Surrogate-model predictions for materials that may not exist (not first-principles results).

1. Cmcm HfSi2(010) on F-43m ZnS(110): ML-r²SCAN+rVV10 (remark: this method failed a lab check) work of separation 1.6 J/m²
2. cubic CaS(100) grown on rhombohedral Ca<sub>2</sub>PI(10-14): ML-r²SCAN+rVV10 (remark: this method failed a lab check) work of separation 0.7 J/m²
3. Pmmn Cu3Al(100) on Pm-3m LaMg(110): ML-r²SCAN+rVV10 (remark: this method failed a lab check) work of separation 2.4 J/m²
4. trigonal Ta<sub>2</sub>C(01-11) grown on SiO<sub>2</sub>(001) (I-42d): ML-r²SCAN+rVV10 (remark: this method failed a lab check) work of separation 2.3 J/m²
5. hexagonal Tb(0001) grown on tetragonal ZrAl<sub>3</sub>(001), lattice match 2: ML-r²SCAN+rVV10 (remark: this method failed a lab check) work of separation 2.8 J/m²
6. cubic Nb(110) grown on cubic SiC<sub>2</sub>N<sub>4</sub>(111): ML-r²SCAN+rVV10 (remark: this method failed a lab check) work of separation 2.1 J/m²
7. P4/nmm BaHI(001) on P42/mnm MgF2(100): ML-r²SCAN+rVV10 (remark: this method failed a lab check) work of separation 0.2 J/m²
8. tetragonal LaOBr(001) grown on tetragonal SrTiN<sub>2</sub>(001), lattice match 2: ML-r²SCAN+rVV10 (remark: this method failed a lab check) work of separation 0.3 J/m²
9. monoclinic Ta<sub>2</sub>O<sub>5</sub>(100) grown on tetragonal Ba<sub>2</sub>TiSi<sub>2</sub>O<sub>8</sub>(100): ML-r²SCAN+rVV10 (remark: this method failed a lab check) work of separation 1.1 J/m²
10. cubic SrS(100) grown on tetragonal CuGaS<sub>2</sub>(110): ML-r²SCAN+rVV10 (remark: this method failed a lab check) work of separation 0.5 J/m²
11. Fm-3m VN(100) on F-43m ZnTe(110): ML-r²SCAN+rVV10 (remark: this method failed a lab check) work of separation 0.4 J/m²
12. orthorhombic YF<sub>3</sub>(101) grown on cubic CuBr(110): ML-r²SCAN+rVV10 (remark: this method failed a lab check) work of separation 0.3 J/m²
13. tetragonal MnPd(001) grown on rhombohedral LaCuO<sub>2</sub>(01-12): ML-r²SCAN+rVV10 (remark: this method failed a lab check) work of separation 1.5 J/m²
14. tetragonal TiAl(001) grown on cubic GaSb(100), lattice match 2: ML-r²SCAN+rVV10 (remark: this method failed a lab check) work of separation 3.3 J/m²
15. cubic MgSe(100) grown on hexagonal Sc<sub>5</sub>Si<sub>3</sub>(10-10): ML-r²SCAN+rVV10 (remark: this method failed a lab check) work of separation 1.4 J/m²
16. tetragonal AgInTe<sub>2</sub>(001) grown on tetragonal CaO<sub>2</sub>(001): ML-r²SCAN+rVV10 (remark: this method failed a lab check) work of separation 0.3 J/m²
17. hexagonal MoC(11-20) grown on monoclinic La<sub>2</sub>SiO<sub>5</sub>(100): ML-r²SCAN+rVV10 (remark: this method failed a lab check) work of separation 1.5 J/m²
18. hexagonal Ti<sub>2</sub>AlC(0001) grown on rhombohedral AlF<sub>3</sub>(0001), lattice match 2: ML-r²SCAN+rVV10 (remark: this method failed a lab check) work of separation 2.4 J/m²
19. tetragonal Gd<sub>2</sub>BiO<sub>2</sub>(103) grown on cubic YPtSb(110): ML-r²SCAN+rVV10 (remark: this method failed a lab check) work of separation 1.3 J/m²
20. Fm-3m RbH(110) on Cmce BaSiN2(010), fit 2: ML-r²SCAN+rVV10 (remark: this method failed a lab check) work of separation 0.5 J/m²
21. rhombohedral Ni<sub>3</sub>Se<sub>2</sub>(10-11) grown on trigonal Ta<sub>2</sub>C(10-10): ML-r²SCAN+rVV10 (remark: this method failed a lab check) work of separation 3.5 J/m²
22. cubic MgTe<sub>2</sub>(100) grown on monoclinic CuAl(11-2), lattice match 3: ML-r²SCAN+rVV10 (remark: this method failed a lab check) work of separation 1.2 J/m²
23. P-4m2 HgCdTe2(100) [zincblende (110)] on Pa-3 PdAs2(110): ML-r²SCAN+rVV10 (remark: this method failed a lab check) work of separation 0.9 J/m²
24. I41/amd WB(001) on P-4m2 AlInAs2(001) [zincblende (100)]: ML-r²SCAN+rVV10 (remark: this method failed a lab check) work of separation 1.5 J/m²